Learned estimates of DFT results (not first-principles results):

| Formula | Space group | Method | Enthalpy of formation [eV atom⁻¹] |
|---|---|---|---|
| LaO12Pd7 | Im-3 | ML-r²SCAN | -0.94 |
| BiO6PaRb2 | Fm-3m | ML-r²SCAN | -2.30 |
| BeCu3O14P3V | Cmcm | ML-r2SCAN+U+rVV10 | -2.06 |
| C7Hf16N7 | I4/mmm | ML-r²SCAN | -1.48 |
| Eu3Ge3In8 | Immm | ML-r²SCAN | -0.39 |
| AsMnPtTi | P4/nmm | ML-r2SCAN+rVV10 | -0.65 |
| Ca4Co2Se4Y5 | Imm2 | ML-r²SCAN | -1.13 |
| Ca3Cl8Tl2 | R-3m | ML-r2SCAN+D4 | -2.30 |